* trigonal GdCrTeO6 (space group #163): ML-DFT-HSE06 predicted band gap 4.50 eV
* tetragonal ZnIn2SiN4 (space group #121), neutral V_N defect, N-rich: ML-DFT-r2SCAN formation energy 2.01 eV
* Ge2SbTe (space group P-6m2), (10-10) surface: ML-RPBE work function 4.27 eV
* Hf2PtAl3 (space group P63/mmc), (0001) surface: ML-DFT-r2SCAN surface energy 2.07 J/m²
* P-3c1 Mg4Ta2O9(0001) on P4/mmm K2PdCl4(111): ML-r2SCAN+rVV10 with HSE06 band edges valence offset (film less substrate) 0.51 eV
* orthorhombic ZnBeTe2 (space group #31), Zn_Te defect, optimal growth conditions for forming the defect: ML-r2SCAN+rVV10 with HSE06 band edges (remark: further charges may be stable) formation energy with Fermi level in mid gap 2.89 eV
* NbCr2 on Si(111): ML-DFT-r2SCAN interface energy 0.31 J/m²
* tetragonal Mg2SnSiAs4 (space group #82), B_Sn defect: ML-DFT-HSE06 (remark: further charges may be stable) transition level above valence band (0/-1) 0.11 eV
* tetragonal BaZnSnSe4 (space group #111): ML-DFT-HSE06 predicted band gap 2.27 eV
* Re(0001) deposited on Ca-terminated CaTiO3(010): ML-r2SCAN+rVV10 with HSE06 band edges electron barrier 0.72 eV
* orthorhombic Y5Sb4Se (space group #71), (103) face: ML-r2SCAN+rVV10 surface energy 0.73 J/m²
* I4/mmm TiAl3(101) on Pm-3m BaSnO3(110), fit 3: ML-r2SCAN+rVV10 (remark: this method failed a lab check) work of separation 2.99 J/m²